# Properties predicted by machine learning for possibly hypothetical materials

| compound | space group | case | method | remark | trap level Et − Ev (+1/0) [eV] |
|---|---|---|---|---|---|
| Sn(OH)Br | P2_1/c | Mn dopant on a H site | ML-DD-RSH-CAM | further charges may be stable | 1.45 |